# Properties predicted by machine learning for real and hypothetical materials (not simulated directly)

Calculations on C8H8Cu2Mo4Pa4O13 [P-1, #2] with ML-r²SCAN+rVV10 shifted to the HSE06 gap yield a refractive index in the long-wavelength limit of 2.49.
With ML-r²SCAN shifted to the HSE06 gap, we obtain for Ga3AcCaO7 [P2_1, #4] a refractive index in the long-wavelength limit of 1.80.
With ML-r²SCAN shifted to the HSE06 gap, we obtain for CdAlAsSe [P3m1] a refractive index in the long-wavelength limit of 2.68.
With ML-r²SCAN+rVV10 shifted to the HSE06 gap, we obtain for HfCu2LiI8 [P-1, #2] a refractive index in the long-wavelength limit of 2.62.
With ML-r²SCAN shifted to the HSE06 gap, we obtain for EuHfC2S6 [C2, #5] a refractive index in the long-wavelength limit of 2.41.
Calculations on AlMgNaO3 [C2/c, #15] with ML-r²SCAN shifted to the HSE06 gap yield a refractive index in the long-wavelength limit of 1.62.
With ML-r²SCAN+U shifted to the HSE06 gap, we obtain for WVF4 [Cmmm, #65] a refractive index in the long-wavelength limit of 1.71.
Calculations on Te6O11Br2 [P1] with ML-r²SCAN+rVV10 shifted to the HSE06 gap yield a refractive index in the long-wavelength limit of 2.22.
With ML-r²SCAN+rVV10 shifted to the HSE06 gap, we obtain for C12H18Br2N2O2 [P-1, #2] a refractive index in the long-wavelength limit of 1.73.
With ML-r²SCAN+rVV10 shifted to the HSE06 gap, we obtain for GaLa3O6 [Cmc2_1, #36] a refractive index in the long-wavelength limit of 1.95.
Calculations on SrBr2 [Pnma, #62] with ML-r²SCAN shifted to the HSE06 gap yield a refractive index in the long-wavelength limit of 1.80.
With ML-r²SCAN+rVV10 shifted to the HSE06 gap, we obtain for Na3PSe4 [I-43m, #217] a refractive index in the long-wavelength limit of 2.25.
Calculations on Ba4As2FBr [P2/m, #10] with ML-r²SCAN+rVV10 shifted to the HSE06 gap yield a refractive index in the long-wavelength limit of 2.41.
With ML-r²SCAN shifted to the HSE06 gap, we obtain for FeZn2AsO6 [P1, #1] a refractive index in the long-wavelength limit of 2.08.
With ML-r²SCAN+U+rVV10 shifted to the HSE06 gap, we obtain for NiLu2O4 [Cmc2_1, #36] a refractive index in the long-wavelength limit of 2.02.
Calculations on Pb2GeI6O18 [R-3, #148] with ML-r²SCAN shifted to the HSE06 gap yield a refractive index in the long-wavelength limit of 2.12.
With ML-r²SCAN shifted to the HSE06 gap, we obtain for Ge3PdO8 [P3221] a refractive index in the long-wavelength limit of 1.92.
With ML-r²SCAN shifted to the HSE06 gap, we obtain for FrPoP7Au7F48 [P3, #143] a refractive index in the long-wavelength limit of 1.62.
Calculations on YLiSiAs2O9 [C2, #5] with ML-r²SCAN shifted to the HSE06 gap yield a refractive index in the long-wavelength limit of 1.73.
Calculations on Bi2CeCs2Se6 [C2/m, #12] with ML-r²SCAN+rVV10 shifted to the HSE06 gap yield a refractive index in the long-wavelength limit of 2.62.
With ML-r²SCAN shifted to the HSE06 gap, we obtain for monazite NdPO4 a refractive index in the long-wavelength limit of 1.78.
Calculations on Ca3Tl2Br8 [C2/m, #12] with ML-r²SCAN+rVV10 shifted to the HSE06 gap yield a refractive index in the long-wavelength limit of 1.83.
Calculations on CoCa6O8 [Fm-3m, #225] with ML-r²SCAN+U shifted to the HSE06 gap yield a refractive index in the long-wavelength limit of 1.96.
Calculations on Cs2NaBi2Br9 [P-3m1] with ML-r²SCAN+rVV10 shifted to the HSE06 gap yield a refractive index in the long-wavelength limit of 2.07.
Calculations on BaTiS6H6 [P2_1/c, #14] with ML-r²SCAN shifted to the HSE06 gap yield a refractive index in the long-wavelength limit of 2.21.
Calculations on CdCa3O4 [Cmmm, #65] with ML-r²SCAN shifted to the HSE06 gap yield a refractive index in the long-wavelength limit of 1.90.
With ML-r²SCAN+rVV10 shifted to the HSE06 gap, we obtain for Cd3SeS2 [Fdd2, #43] a refractive index in the long-wavelength limit of 2.37.
Calculations on NaAg2B9Se3O21 [I-42m] with ML-r²SCAN shifted to the HSE06 gap yield a refractive index in the long-wavelength limit of 1.71.
Calculations on Ti2Ca5N6 [C2/c, #15] with ML-r²SCAN shifted to the HSE06 gap yield a refractive index in the long-wavelength limit of 2.35.
With ML-r²SCAN shifted to the HSE06 gap, we obtain for K3CsCr2O8 [P-3m1] a refractive index in the long-wavelength limit of 1.83.
With ML-r²SCAN shifted to the HSE06 gap+SOC, we obtain for CoBiCsCl6 [P-31c, #163] a refractive index in the long-wavelength limit of 1.77.
With ML-r²SCAN+rVV10 shifted to the HSE06 gap, we obtain for NaBr [Fm-3m] a refractive index in the long-wavelength limit of 1.69.